Surrogate-model predictions for possibly hypothetical materials (not simulated directly):

Q: What does ML-r2SCAN+U give for Li2MgMnF6 (R3)?
A: The hole mass is 26.8 m_e.

Q: What does ML-r2SCAN give for Ga and Ta on each other's sites in GaMn4Ta3 (P4/mmm, #123) (charge: 0)?
A: The energy to exchange two nearby atoms is 0.30 eV.

Task: estimate the ML-r2SCAN with HSE06's shift result for amorphous Si72Al28 oxynitride with 16% N (remark: a learned potential made the glass; this method failed a lab check).
Answer: estimated Tauc gap 5.98 eV

Task: estimate the ML-HSE06 result for an O vacancy (VO) in TiCa2O3F2 (P4/nmm, #129) (remark: further charges may be stable).
Answer: transition level above valence band (+1/0) 3.57 eV

Task: estimate the ML-HSE06 result for the TaYO4 (001) surface (I41/a, #88) (from the bulk band edges).
Answer: ionization potential 8.63 eV

Q: What does ML-r2SCAN+rVV10 with HSE06 band edges give for the LiI(100)/tetragonal ZrO2(001) interface?
A: The valence offset (film less substrate) is 2.59 eV.

Task: estimate the ML-HSE06 result for SnNi4Y (Cmmm, #65).
Answer: estimated band gap 0.00 eV

Task: estimate the ML-r2SCAN result for the (0001) surface of La5Au3O13 (P63/m) (from the bulk band edges).
Answer: ionization potential 5.29 eV

Q: What does an ML model of a dielectric-dependent hybrid+SOC give for β-Al0.5Ga1.5O3/β-In0.5Ga1.5O3 on β-Al0.25Ga1.75O3(001) (remark: this method failed a lab check)?
A: The hole barrier from the first layer into the second is -0.13 eV.

Task: estimate the ML-r2SCAN result for MgCsPO4 (P21/c, #14).
Answer: electronic permittivity 2.38

Q: What does ML-r2SCAN+U give for MnY2F8 (Cmmm, #65)?
A: The shear modulus is 35.8 GPa.

Q: What does ML-HSE06 give for the (11-20) surface of Zn3InGaO6 (R3m) (from the bulk band edges)?
A: The ionization potential is 6.84 eV.